* BaGd₁₈Ga₃Bi₈ (P6̄2m, hexagonal): ML-r²SCAN μ_0M 1.732 T
* La₅Zn₅CuRu (P3̄1m, trigonal): ML-r²SCAN μ_0M 0.025 T